Machine-learning estimates, not calculations

crystal; method; remark; work of separation [J/m²]
GaGeTe(0001)/CaO(100) junction; estimated r2SCAN+rVV10; -; 0.33
YN(100)/cubic ZrO2(110) junction; estimated r2SCAN+rVV10; -; 2.35
InN(10-10)/CaH2(001) junction; estimated r2SCAN+rVV10; -; 1.81
t-ZrO2(001)/KMgF3(100) junction; estimated r2SCAN+rVV10; -; 0.86
Ag(100)/Sr4As2O(001) junction; estimated r2SCAN+rVV10; this method failed a lab check: work of separation; 0.93
Fm-3m InTe(111) on Pm-3m LaB6(111); estimated r2SCAN+rVV10; -; 0.82
cubic HfO2(111)/PbF2(111) junction; estimated r2SCAN+rVV10; -; 1.06
Au(100)/ZrMo2(111) junction; estimated r2SCAN+rVV10; -; 4.06